Surrogate-model predictions

## wurtzite GaN (space group P63mc), Cd on Ga's site next to Na on Ga's site
ML-HSE06 results
remark: shallow levels aren't counted
E(-2/-1) - E_VBM: 1.05 eV

## 4H-SiC (space group P63mc), S on C's site next to Sr on C's site
ML-predicted HSE06 results
E_bind for (S(C)–Sr(C)) (q = -1) formed from S(C) (q = +1) + Sr(C) (q = -2) (energy released on pairing): 1.16 eV